Machine-learning estimates, not calculations

[ML-r2SCAN+rVV10] ZrN(100) deposited on SnS(100) (remark: this method failed a lab check: work of separation): work of separation per unit area = 0.93 J/m²
[ML-r2SCAN+rVV10] Im-3m Na(100) on Cmcm ZrSi2(010): work of separation per unit area = 1.31 J/m²